Machine-learning estimates, not calculations

surrogate r2SCAN+rVV10 predicts that Ni(111) on Re-ended ReB2(0001) (rhenium diboride structure) (remark: this method has passed no lab check, and failed one on pairs that react) has a work of separation W_sep of 5.16 J m-2.
surrogate r2SCAN+rVV10 gives cubic PtIn2(110)/hexagonal Co(0001) a work of separation W_sep of 2.7 J m-2.
surrogate r2SCAN+rVV10 gives trigonal Ge3N4(10-10)/cubic LiZnN(110) a work of separation W_sep of 2.42 J m-2.
surrogate r2SCAN+rVV10 predicts that P63/mmc Ti2InN(0001) on P6/mmm SrAg5(10-10) has a work of separation W_sep of 2.85 J m-2.
surrogate r2SCAN+rVV10 gives Pm-3m CoAl(110) on Pm-3m PaIr3(100) a work of separation W_sep of 4.72 J m-2.
surrogate r2SCAN+rVV10 gives cubic LuIr2(110)/tetragonal MnPd(110) a work of separation W_sep of 3.83 J m-2.
surrogate r2SCAN+rVV10 gives rhombohedral LiPb(11-20)/orthorhombic ZrGe2(021) a work of separation W_sep of 1.15 J m-2.
surrogate r2SCAN+rVV10 gives cubic TiRe(100)/cubic TbHg(110) a work of separation W_sep of 3.39 J m-2.
surrogate r2SCAN+rVV10 gives C2/m TaAs2(10-1) on Fdd2 Y3Ge5(010) a work of separation W_sep of 1.47 J m-2.
surrogate r2SCAN+rVV10 gives orthorhombic SiB3(010)/rhombohedral CsGeI3(11-20) a work of separation W_sep of 1.42 J m-2.
surrogate r2SCAN+rVV10 gives orthorhombic CaBr2(010)/hexagonal InGaO3(10-12) a work of separation W_sep of 0.95 J m-2.
surrogate r2SCAN+rVV10 gives rhombohedral LaCuO3(01-12)/monoclinic ZnAs2(100) (remark: this method failed a lab check: work of separation) a work of separation W_sep of 2.27 J m-2.
surrogate r2SCAN+rVV10 gives rhombohedral RbHoO2(0001)/cubic Rb2PtCl6(111) a work of separation W_sep of 0.47 J m-2.
surrogate r2SCAN+rVV10 predicts that P4/mbm Mo3B2(110) on P63/mmc Os(10-11) has a work of separation W_sep of 6.68 J m-2.
surrogate r2SCAN+rVV10 gives cubic Co2FeSi(111)/orthorhombic Bi2O2S(021) (remark: this method failed a lab check: work of separation) a work of separation W_sep of 1.91 J m-2.
surrogate r2SCAN+rVV10 gives W(110) [Im-3m]/hexagonal Ti5Si3(10-10) a work of separation W_sep of 4.97 J m-2.
surrogate r2SCAN+rVV10 predicts that cubic Ag(100)/cubic CuAu3(110) has a work of separation W_sep of 2.43 J m-2.
surrogate r2SCAN+rVV10 gives cubic YH2(111)/tetragonal SeO2(100) (remark: this method failed a lab check: work of separation) a work of separation W_sep of 2.41 J m-2.
surrogate r2SCAN+rVV10 predicts that Pm-3m CuAu3(111) on Pmc21 ScAlN2(100) [wurtzite (11-20)] (remark: this method failed a lab check: work of separation) has a work of separation W_sep of 1.67 J m-2.
surrogate r2SCAN+rVV10 gives Y(0001) on top of Si-ended W5Si3-structured Mo5Si3(110) (remark: this method has passed no lab check, and failed one on pairs that react) a work of separation W_sep of 3.12 J m-2.
surrogate r2SCAN+rVV10 gives cubic YZn(100)/cubic HoHg(111) a work of separation W_sep of 2.52 J m-2.
surrogate r2SCAN+rVV10 gives Pm-3m YMg(100) on Fm-3m BaO(100) (remark: this method failed a lab check: work of separation) a work of separation W_sep of 1.75 J m-2.
surrogate r2SCAN+rVV10 predicts that Pm-3m CsBr(100) on Pnnm OsP2(101) has a work of separation W_sep of 0.46 J m-2.
surrogate r2SCAN+rVV10 gives rhombohedral Ni3C(10-14)/hexagonal Ti(10-10) a work of separation W_sep of 5.76 J m-2.
surrogate r2SCAN+rVV10 gives P63/mmc Ti2AlC(0001) on I4/mcm Zr2Ni(211) a work of separation W_sep of 3.89 J m-2.
surrogate r2SCAN+rVV10 gives Fm-3m NaI(100) on Fm-3m Cs2PtCl6(100) a work of separation W_sep of 0.11 J m-2.
surrogate r2SCAN+rVV10 predicts that Pt3Sn(111) on top of Ta-ended 211 MAX-structured Ta2AlC(0001) (remark: this method has passed no lab check, and failed one on pairs that react) has a work of separation W_sep of 4.75 J m-2.
surrogate r2SCAN+rVV10 gives P21/c Pt5Se4(001) on P6422 TaSi2(10-10) a work of separation W_sep of 2.57 J m-2.
surrogate r2SCAN+rVV10 gives P63/mmc PtSn(10-10) on P3221 SiO2(10-11) (remark: this method failed a lab check: work of separation) a work of separation W_sep of 1.58 J m-2.
surrogate r2SCAN+rVV10 predicts that cubic Rh(110)/hexagonal Y5Ge3(10-10) has a work of separation W_sep of 4.5 J m-2.
surrogate r2SCAN+rVV10 gives monoclinic As2Te3(001)/rhombohedral TlBiS2(0001) a work of separation W_sep of 0.3 J m-2.
surrogate r2SCAN+rVV10 predicts that hexagonal NiSb(0001)/hexagonal Hf5Si3(0001) has a work of separation W_sep of 4.1 J m-2.